## Ca4TaN5 (I4/m)
ML-r2SCAN meta-GGA results
compression modulus: 115 GPa

## Ca₃GeO (Pm3̄m, no. 221), vacancy-mediated O self-diffusion, ion charge: -2, path: the easiest
ML-r2SCAN on a learned potential's paths results
diffusion energy barrier: 3.92 eV

## Au₉Fe₂Lu₃ (Immm, no. 71), (103)-oriented surface
ML-r2SCAN meta-GGA results
work function φ: 4.21 eV

## 1L-WSSe (Se side down)/IrTe₂
ML-r2SCAN+rVV10 with HSE06 band edges results
remark: this method failed a lab check
n-type Schottky barrier: 1.45 eV